Values estimated by a neural network for known or invented materials (not first-principles results)

[ML-r2SCAN+U shifted to the HSE06 gap] V2MnBaO8 [C2/m]: refractive index at long wavelengths = 2.09
[ML-r2SCAN+rVV10 shifted to the HSE06 gap] CsSeH (cesium hydrogen selenide) [C2/m]: refractive index at long wavelengths = 1.83
[ML-r2SCAN] P2MgSi2 [C2/m]: bulk over shear modulus = 1.74
[ML-r2SCAN] Al12Ta5Cr3Hf8 [Cmm2]: net moment = 0.001 μB per atom
[ML-r2SCANh] Y4Ti3O12 [R-3]: predicted least direct gap = 4.42 eV
[ML-r2SCAN+U shifted to the HSE06 gap] Mg2CrWO6 [P-1]: refractive index at 589 nm = 2.40
[ML-r2SCAN] Sn2Hf3La5N5O10 [P-1]: electron polaron mass = 1.09 m_e
[ML-r2SCAN+U and HSE06] Ir2V2YDyO12 [P21]: electronic polarisability = 34.5 Å³ per formula unit
[ML-r2SCAN+rVV10 with HSE06 band edges] Fm-3m Pt(111) on Fm-3m LiH(100), fit 2 (remark: this method failed a lab check): hole barrier = 2.71 eV
[ML-r2SCAN+U and HSE06] NiGeO2 [P1]: largest thickness coupling k2 = 26.31 %
[ML-r2SCAN] RhNi9W2 [P4/mmm]: interband ε2 (1 eV) = 67
[ML-r2SCAN] Cr4HfC4 [P-3m1], neutral Cr vacancy: change of the net moment by a vacancy = 1.014 μB
[ML-r2SCAN] Ru2V3Mn4Sc3 [Pc]: volume = 15.6 Å³ per atom
[ML-HSE06] In4Mo2As2W2Se11 [P42/mnm]: predicted least direct gap with spin-orbit coupling = 1.19 eV
[ML-r2SCAN] Ga12Zr3Y3La9Ge [P3m1]: permittivity at 633 nm (ε2) = 24.1
[ML-r2SCAN] GaTa2 [I4/mmm]: elastic constant (C33) = 312 GPa